Q: What does ML-r²SCAN+rVV10 with HSE06 band edges give for orthorhombic CaH2(100) with an orthorhombic NiSi(111) overlayer (remark: this method failed a lab check)?
A: The electron barrier is 1.56 eV.

Task: estimate the ML-r²SCAN+rVV10 result for amorphous S45Y16Te39 (remark: a learned potential made the glass).
Answer: Young's modulus 26.3 GPa